Surrogate-model predictions

Task: estimate the estimated HSE06 result for the Si_In-Li_i complex in CuAu-I ordered InGaAs2 [P-4m2] (an ordered alloy).
Answer: binding energy of the pair in charge state +2 -0.4 eV

Q: What does surrogate HSE06 give for a complex of a Na atom at an interstitial site and interstitial Na in α-quartz SiO2?
A: The binding energy (positive if they attract) (Na_i(+1) + Na_i(+1) → Na_i–Na_i(+2)) is -1.08 eV.

Q: What does ML-predicted HSE06 give for substitutional Sb on the Zr sublattice beside Ge at a Zr site in monoclinic ZrO2 (remark: shallow levels aren't counted)?
A: The transition level above valence band (-1/-3) is 3.94 eV.

Q: What does estimated r2SCAN give for interstitial B in charge state +3 in Cu2O [Pn-3m] (cuprite)?
A: The migration barrier is 0.86 eV.

Task: estimate the ML-estimated HSE06 result for one Li atom in an interstitial position as a nearest neighbour of W substituting for Hf in monoclinic HfO2.
Answer: binding energy for E_F pinned at mid-gap -0.05 eV

Task: estimate the estimated HSE06 result for W on Si's site next to a vacancy of N in Si2N2O [Cmc21].
Answer: complex binding energy, W_Si(-1) + v_N(-1) → W_Si–v_N(-2) 1.99 eV

Task: estimate the ML-HSE06 result for a Cu_Sn substitution paired with Se in place of one O atom in rutile SnO2.
Answer: stabilization energy of the pair in Cu_Sn(0) + Se_O(+2) → Cu_Sn–Se_O(+2) 3.85 eV

Task: estimate the ML-estimated HSE06 result for substitutional sodium on the gallium sublattice next to interstitial lithium in β-Ga2O3.
Answer: reaction energy gain for Na_Ga(-2) + Li_i(+1) → Na_Ga–Li_i(-1) 1.28 eV

Q: What does ML-HSE06 give for Ti on the Al sublattice and K at an interstitial site on neighbouring sites in α-Al2O3 (remark: shallow levels aren't counted)?
A: The E_C − ε(0/-2) is 0.2 eV.

Task: estimate the ML-predicted r2SCAN result for mobile interstitial Si with charge +1 in CdTe (zinc-blende).
Answer: migration energy 0.57 eV

Q: What does ML-estimated HSE06 give for a complex of a Fe_W substitution and a vacancy on the W site in 2H-WS2 (remark: shallow levels aren't counted)?
A: The ε(-1/-2) referenced to the valence band edge is 0.87 eV.

Q: What does surrogate HSE06 give for a single Ta atom replacing B immediately neighbouring Mg substituting for B in h-BN [P63/mmc]?
A: The binding energy (positive if they attract) (Mg_B(-1) + Ta_B(+2) → Mg_B–Ta_B(+1)) is 2.57 eV.

Task: estimate the ML-HSE06 result for the first-neighbour pair formed by one Y atom in place of a host Be atom and Ta at a site normally held by Be in wurtzite BeO (remark: shallow levels aren't counted).
Answer: transition level below conduction band (-1/-2) 1.02 eV

Q: What does ML-estimated HSE06 give for Na on Mo's site next to Si on Mo's site in bulk 2H-MoS2?
A: The energy gain upon Na_Mo(-1) + Si_Mo(0) → Na_Mo–Si_Mo(-1) is 1.28 eV.

Task: estimate the surrogate HSE06 result for scandium replacing a silicon atom beside a Br_Si substitution in 4H-SiC [P63mc].
Answer: pair binding energy at total charge +1 1.1 eV

Q: What does ML-HSE06 give for a complex of Mn at a Ga site and a Mn atom at an interstitial site in zinc-blende GaAs?
A: The complex binding energy with E_F at the valence band's top is 0.87 eV.